The (110) surface of Sc3SnRh (Pm-3m) was studied in ML-r2SCAN+rVV10, where its vacuum work function equals 3.05 eV.